These calculated values have been blurred a little, so none is exact

At the approximate r2SCAN level, La interstitial in charge state +3 in Si (diamond-cubic) (remark: At the highest saddle the closed shell isn't the lowest electronic state; If the spin changes on the way, to 2 unpaired electrons, the barrier in r2SCAN could be as low as 0.94 eV; If the spin changes on the way, to 2 unpaired electrons, the barrier in HSE06 could be as low as 1.17 eV) shows a rate-limiting migration barrier (in all three dimensions) of 1.34 eV.